Learned estimates of DFT results for materials that may not exist.

According to an ML model of a dielectric-dependent hybrid + SOC, the BaSnO3/Sr0.5Pb0.5TiO3 heterojunction, pseudomorphic on SrSnO3(001) (remark: this method failed a lab check) has a valence band offset of BaSnO3 with respect to Sr0.5Pb0.5TiO3 of -1.51 eV.
According to ML-r2SCAN, V2Re7C [P4/mmm] has an estimated energy gap of 0.00 eV.
According to ML-HSE06+D3, MgSi2Se5 [C2221] has a formation energy per atom of -0.68 eV/atom.
At the ML-r2SCAN level, a single vanadium impurity atom in Pt shows a heat of solution with respect to the pure elemental solute of -2.62 eV.
At the ML-r2SCAN level, Fe6YGe6 [I4/mmm] (remark: without LO-TO splitting) shows an ω_max(Γ) of 305 cm^-1.
At the ML-r2SCAN level, a single silicon impurity atom in Ir [Fm-3m] shows a heat of solution with respect to the pure elemental solute of -0.43 eV.
At the ML-HSE06 level, Mo incorporated on the Ta sublattice in Ta4Sr5O15 [P-3m1] (remark: further charges may be stable) shows a (+1/0) level relative to the valence band maximum of 3.48 eV.
According to ML-r2SCAN, the (110) InBeRu surface [I4mm] has a work function φ of 4.52 eV.
At the ML-r2SCAN+rVV10 level, Cs2Y2NpS6 [C2/m] shows an estimated energy gap of 1.61 eV.
At the ML-r2SCAN level, the (100) IrSnCuCaSbS8 surface [P212121] shows a surface energy of 0.38 J/m².
According to ML-r2SCAN, AlCoSe3 [R3m] has an ion-clamped dielectric constant (r²SCAN) of 10.7.
At the ML-r2SCAN+rVV10 with HSE06 band edges level, the Sc(0001)/1L WSe2 junction (remark: this method failed a lab check) shows a barrier height ΦBn of 0.69 eV.
At the ML-r2SCAN level, NbIrSb [Pnma] shows a bulk resistivity at room temperature of 125 micro-ohm cm.
At the ML-r2SCAN level, BiFeS3 [Pnma] shows an effective mass (holes) of 1.11 m0.
At the ML-HSE06 level, Hg6Y4Sb3As9N4 [P-1] shows an estimated energy gap of 0.29 eV.
According to ML-r2SCAN with HSE06 band edges, TiIr3 on β-Ga2O3(100) (remark: this method failed a lab check) has a barrier height ΦBn of 0.54 eV.
According to ML-r2SCAN, the (001) ZnCO3·5H2O surface [P1] (from the bulk band edges) has an ionisation energy of 6.78 eV.
At the ML-r2SCAN+rVV10 level, P13H14ClN3O3Pt [P-1] shows a formation energy per atom of -0.43 eV/atom.
At the ML model of a dielectric-dependent hybrid + SOC level, La0.5Y0.5ScO3/La0.5Y0.5Al0.75Lu0.25O3 on CaZr0.75Hf0.25O3(001) (remark: this method failed a lab check) shows a valence band offset of La0.5Y0.5ScO3 with respect to La0.5Y0.5Al0.75Lu0.25O3 of -0.09 eV.
At the ML-r2SCAN+rVV10 level, the triclinic CaGe2O5(100)/trigonal Ag2BaS2(0001) interface (remark: this method failed a lab check) shows an ideal work of separation (W_sep) of 0.66 J/m².
At the ML-r2SCAN with HSE06 band edges level, an O-site vacancy in Na2RbBO3 [Pmmn] (in the growth that favours it most) (remark: further charges may be stable) shows a formation energy (EF = Eg/2) of 1.16 eV.
According to ML-r2SCAN+rVV10, the (100) Cd3Se2S surface [Cmc21] has an ionisation energy of 6.19 eV.
At the ML-r2SCAN+rVV10 level, Ac3InS6 [Cmc21] shows an isotopically pure average lattice thermal conductivity at 300 K (r2SCAN, BTE) of 2.80 W m-1 K-1.
At the ML-r2SCAN+rVV10 level, the HfN(100)/1L PbI2 junction shows an unrelaxed separation energy per unit area of 1.74 J/m².